# Estimates from a network trained on simulations for known or invented materials (not calculations)

When Mg3ZnTe4 (P-4m2) is calculated with ML-HSE06 with spin-orbit coupling where it matters, averaged at 300 K, over all directions, the average hole effective mass (HSE06) is 0.8 m₀. We ran ML-r2SCAN+rVV10 on triclinic C9H10ClCuBO3P (P-1, no. 2) and found that its m_h is 12 m₀. We ran ML-r2SCAN on orthorhombic Zn18SnGeS20 (Pnma, no. 62) and found that its m_h is 1.9 m₀. We ran ML-r2SCAN+rVV10 on monoclinic CsRb4Li3Hg4Se8 (P2_1, no. 4) and found that its m_h is 2.4 m₀. When trigonal Rb2Au2ThS4 (P-3m1, no. 164) is calculated with ML-r2SCAN, the m_h is 1.1 m₀. When KLi6TaBe2O8 (P4/nmm) is calculated with ML-r2SCAN, the m_h is 2.2 m₀. When Cs6CdCl8 (Fm-3m) is calculated with ML-r2SCAN+rVV10, the m_h is 9 m₀. When monoclinic Ba7CdSn12O32 (Cm, no. 8) is calculated with ML-r2SCAN, the m_h is 6 m₀. We ran ML-r2SCAN+rVV10 on trigonal Cs16Mg7Po14H2Pd (P3m1, no. 156) and found that its m_h is 4 m₀. When KSrI2F (P4/nmm) is calculated with ML-r2SCAN, the m_h is 2.3 m₀. When orthorhombic BiCu2O2(AsO4) (Pnma, no. 62) is calculated with ML-r2SCAN, the m_h is 6 m₀. When monoclinic K3Sc2UTe6 (C2/m, no. 12) is calculated with ML-r2SCAN+rVV10, the m_h is 12 m₀. We ran ML-r2SCAN+U on Al9Cr3GeAu2O19 (P1) and found that its m_h is 6 m₀. We ran ML-r2SCAN on NaCa3SiS3 (P-42m) and found that its m_h is 1.2 m₀. We ran ML-r2SCAN+rVV10, averaged at 300 K on tetragonal Al2WO6 (P4_2/mnm, no. 136) and found that its average hole effective mass is 1.6 m₀. When triclinic Sr12Ag6O23 (P-1, no. 2) is calculated with ML-r2SCAN+U, the m_h is 6 m₀. We ran ML-r2SCAN+rVV10 on C6H3KTi2O4 (Cc) and found that its m_h is 7 m₀. When triclinic Pb3LaTiNb3O14 (P1, no. 1) is calculated with ML-r2SCAN, the m_h is 1.3 m₀. We ran ML-r2SCAN on monoclinic Eu2W3O12 (C2/c, no. 15) and found that its m_h is 11 m₀. When tetragonal Cs2GeSb (I4_1/acd, no. 142) is calculated with ML-r2SCAN, the m_h is 1.6 m₀. We ran ML-r2SCAN+rVV10, averaged at 300 K on orthorhombic CdCuInOF5 (Pca2_1, no. 29) and found that its average hole effective mass is 8 m₀. When monoclinic Rb5TlCl6 (C2/m, no. 12) is calculated with ML-r2SCAN+rVV10, the m_h is 9 m₀. We ran ML-r2SCAN on tetragonal Gd2O2Te (I4/mmm, no. 139) and found that its m_h is 0.5 m₀. We ran ML-r2SCAN+rVV10 on trigonal BaMnPbH (P3m1, no. 156) and found that its m_h is 0.5 m₀.